Estimates, from a fitted model

For each compound: ML-estimated polycrystalline bulk modulus [GPa]; ML-estimated melting temperature [K]; ML-estimated thermal conductivity [W/m·K]; ML-estimated highest phonon frequency [cm^-1]; ML-estimated characteristic Debye temperature [K]
Ru3Ca5S2O17 | 110 1526 2.98 1000 433
NaC10NCl14 | 9 398 1.28 1500 176
CuN2 (copper nitride) | 70 738 6.8 1600 380
Ba3AlN (barium aluminum nitride) | 27 973 1.61 300 160
Fe2V2S7 (iron vanadium sulfide) | 52 1250 3.79 430 320
BaTi2Ir3O11 (barium titanium iridium oxide) | 150 1642 3.01 790 371
barium orthothiophosphate | 37 1395 1.31 590 247
CdTa2O6 | 180 1964 3.71 890 409
FeSr3Ge2O4 | 80 1562 1.76 610 330
SrCo2FeV3S12 | 44 1174 1.93 460 297
RhTmSi (rhodium thulium silicide) | 140 2083 13.9 350 335
Zn8LuTe4H5O19 | 57 1063 1.49 1700 311
Fe2GeN [P6_3/mmc] | 160 1256 10.6 570 415
PH4V4O6Br | 78 1282 3.79 2000 426
intermetallic ZrCoW | 200 1916 15.8 300 305
EuB2 [P6/mmm] | 120 2245 17.8 670 441
potassium tetraselenotungstate | 14 860 1.01 330 133
intermetallic Sn0.4In0.6 | 42 386 28.8 130 135
PNO0.92S0.08 | 59 1101 12.0 1300 543
GdPd2.7Pt0.3B0.35 (gadolinium palladium platinum boride) | 150 1637 17.3 370 253
Bi2O2.9S0.1 | 51 1109 0.99 650 222
Ca3Sn7As3Os3Pt3 | 110 1407 4.95 250 247
Co3Sm3As2S14 | 48 1123 1.42 430 285
sodium nickel phosphate | 79 1481 3.81 1100 557
Li0.5Na0.5OsO3 (lithium sodium osmium oxide) | 150 1489 6.5 730 460
NaP(TiO3)2 | 90 1364 2.25 1100 504
BeSi3Se4S3 | 20 939 2.44 710 223
CdH4SeO6 | 33 643 1.42 2600 292
OsB1.9109Si0.0591 | 350 2167 32.0 820 552
Ga6P | 59 544 16.7 330 288
intermetallic HoIn10Fe2 | 72 937 12.8 210 213
intermetallic ZrTi2 | 100 1720 16.3 220 305